These calculated values have been blurred a little, so none is exact

[approximate HSE06 hybrid DFT] molybdenite (MoS2) (space group P63/mmc), pair made of fluorine on the sulfur site and carbon on the sulfur site: transition level above valence band (0/-1) = 0.33 eV